formula; functional; remark; n-SBH [eV]
ErZn12/SiGe (001) interface; ML-r2SCAN with HSE06 band edges; "this method failed a lab check; 4f levels left out"; 0.51